{"formula": "VFeZn2", "sg": "I4/mmm", "case": "(103) slab", "xc": "ML-r²SCAN", "surface energy per unit area [J/m^2]": 1.86}